Within ML-r²SCAN, NaCaYF6·H2O (C2/c, #15) is found to have an effective mass of electrons of 0.60 m₀.
Ba4Am2PaTaO12 (Pmc21) was studied in ML-r²SCAN, where its effective mass of electrons equals 13.2 m₀.
Within ML-r2SCAN+rVV10, Cs2SeBr4 (P6/mmm) is found to have an effective mass of electrons of 0.98 m₀.
CeCdOTe (P21/m, #11) was studied in ML-r²SCAN, where its effective mass of electrons equals 2.05 m₀.
Rb2NaTaS4 (P-1) was studied in ML-r2SCAN+rVV10, where its effective mass of electrons equals 2.13 m₀.
Fe8Cu3AgSe12 (P-1, #2) was studied in ML-r²SCAN, where its effective mass of electrons equals 4.4 m₀.
Within ML-r²SCAN, AgPdTmO4 (Fddd) is found to have an effective mass of electrons of 1.05 m₀.
MnHC2O3 (P21/c) was studied in ML-r²SCAN, where its effective mass of electrons equals 5.9 m₀.